Cu[Bi(OH)4]Cl (C2) by ML-DFT (r2SCAN) → effective mass of electrons 15 m_0
CaMgHg2Se4 (calcium magnesium mercury selenide) (P4_2/m, no. 84) by ML-hybrid DFT (HSE06) → electronic dielectric constant 5.3
amorphous Al86B14 oxynitride with 30% N by ML-r²SCAN+rVV10 (remark: a learned potential made the glass) → tensile modulus 173 GPa
AlB2-type YSi2, (10-11)-oriented surface by ML-RPBE → E_ads of OH (RPBE) -0.6 eV
KTa0.5Nb0.5O3/Ba0.5Sr0.5Sn0.25Ti0.75O3 on BaTiO3(001) by an ML model of a dielectric-dependent hybrid with spin–orbit coupling (remark: this method failed a lab check) → VBO (KTa0.5Nb0.5O3 − Ba0.5Sr0.5Sn0.25Ti0.75O3) -0.1 eV
amorphous Ga59Zr34Sc7 oxynitride with 43% N by ML-r²SCAN with HSE06's shift (remark: a learned potential made the glass; this method failed a lab check) → estimated Tauc gap energy ET 3.3 eV
AgMg2InS4 (I-42m), N on S's site by ML-r²SCAN with HSE06 band edges (remark: further charges may be stable) → charge-state transition level (0/−) referenced to the VBM 1.0 eV
non-crystalline Al40.4Sc1.7O47.5N10.4 by ML-DFT (r2SCAN) (remark: a learned potential made the glass) → energy of formation per atom -2.7 eV per atom
I4/mmm Bi2O2Se(103) on R-3 MgTiO3(0001), fit 2 by ML-r²SCAN+rVV10 (remark: this method failed a lab check) → ideal work of separation 1.0 J m⁻²
Nb3V on amorphous Al2O3 with 4.5 O/nm² between them by ML-DFT (r2SCAN) (remark: a learned potential made the glass) → unrelaxed W_sep 2.3 J m⁻²
non-crystalline germanium aluminum magnesium oxide (Ge0.63Al0.24Mg0.13O1.75) by ML-DFT (r2SCAN) (remark: a learned potential made the glass) → static dielectric constant ε0 8
crystalline NbTaN2 in contact with a-ZrO2 by ML-DFT (r2SCAN) (remark: a learned potential made the glass) → unrelaxed W_sep 2.1 J m⁻²
Ca5Ge3 on InAlAs2(001) by ML-DFT (r2SCAN) → interfacial energy γ -0.7 J m⁻²
Rb2CaSc2Al4Se11 (P2_1/m, no. 11) by ML-r²SCAN+rVV10 → E_form -1.5 eV per atom
HfP3 (hafnium phosphide) (I4/mmm, no. 139), (114)-oriented surface by ML-r²SCAN+rVV10 → WF 4.7 eV
CuAlS2(110) on top of BaCl2(001) by ML-r²SCAN+rVV10 with HSE06 band edges → VBO (CuAlS2 − BaCl2) 2.5 eV
intermetallic Ti8Al7In8Au (I-42m, no. 121), (102)-oriented surface by ML-r²SCAN+rVV10 → γ_surf 1.5 J m⁻²
Mg3Zn3IO12 (Pmm2, no. 25) by ML-DFT (r2SCAN) → bare plasma frequency ωpl 1.2 eV
BaCuF4 (barium copper fluoride) (Cmc2_1, no. 36), (010)-oriented surface, from the bulk band edges by ML-DFT (r2SCAN) → VBM depth below vacuum 6.2 eV
RbBa2VO5 (rubidium barium vanadium oxide) (I4/mcm, no. 140) by ML-DFT (r2SCAN) → effective mass of electrons 5 m_0
KFe2Se3 (potassium iron selenide) (Cmcm, no. 63), (010)-oriented surface by an ML model of the study of adsorption in HSE06+D4 (starting from r²SCAN+rVV10's structures) → ΔE_ads(CO) at the HSE06-D4 level -0.2 eV
PdAs2S4 (C2/c, no. 15), neutral missing S atom, S-rich limit by ML-r²SCAN+rVV10 → ΔEf 1.2 eV
intermetallic Li3Ba2 (R-3m, no. 166), (0001)-oriented surface by ML-DFT (r2SCAN) → WF 2.5 eV
Ba18BiV11O48 (barium bismuth vanadium oxide) (Cm, no. 8) by ML-DFT (r2SCAN) → electronic dielectric constant 3.5
Sc2CrRh9 (P4/mmm), (112) surface by ML-DFT (r2SCAN) → WF 4.4 eV
CuAu(101) on PbWO4(001) (scheelite structure) by ML-r²SCAN+rVV10 with HSE06 band edges → n-SBH 1.5 eV
a-Co-Fe-B (25 at.% Fe and 20 at.% B, balance Co) by ML-DFT (r2SCAN) (remark: a learned potential made the glass) → gravimetric density 8.0 g/cm^3
Ta2RhIrSb2 (Pm) by ML-DFT (r2SCAN) → E_form -0.6 eV per atom
Sc3C2 (scandium carbide) (P-3m1, no. 164) by ML-DFT (r2SCAN) → electrical resistivity at 300 K 33 μΩ·cm
intermetallic NbRh (Cmmm, no. 65), (101)-oriented surface by ML-r²SCAN+rVV10 → WF 4.5 eV
intermetallic CaZn5Al7 (Imm2, no. 44) by ML-DFT (r2SCAN) → estimated band-gap energy 0.0 eV
intermetallic YTi3Zn8 (R3m, no. 160) by ML-DFT (r2SCAN) → bare plasma frequency ωpl 2.9 eV